ML-DFT-r2SCAN gives W₂Mo₂Mn (C2/m, No. 12) a formation energy per atom of 0.09 eV atom⁻¹.
ML-DFT-r2SCAN gives La4Pt3Sb (P4mm) an estimated Eg of 0.00 eV.
ML-HSE06 + spin-orbit coupling gives InAs0.75P0.25/In0.375Al0.625As0.9375P0.0625 on InP(001) (remark: this method failed a lab check) a band offset CBM(second layer) − CBM(first layer) of 0.77 eV.
ML-r2SCAN with HSE06 band edges gives the point defect La_Ti in Li₂₄La₂Ti₄Mn₂O₂₅ (P2₁/c, No. 14) (in the growth environment that most promotes this defect) (remark: further charges may be stable) a ΔHf (EF = E_VBM + Eg/2) of 1.64 eV.
ML-r2SCAN+rVV10 with HSE06 band edges predicts that the ScAs(100)/LaTaO₄(100) interface (remark: this method failed a lab check) has an Ec − EF at the interface of 0.80 eV.
ML-r2SCAN+rVV10 predicts that PdOBr2 (P-1) has an electron effective mass of 0.93 m₀.
ML-r2SCAN+rVV10 gives amorphous Si₀.₈₅Mg₀.₁Al₀.₀₅Ox (remark: a learned potential made the glass) a density of 2.32 g/cm3.
ML-DFT-r2SCAN gives BaCaSc6Cu2Ni (Pm) a ħω_p of 1.74 eV.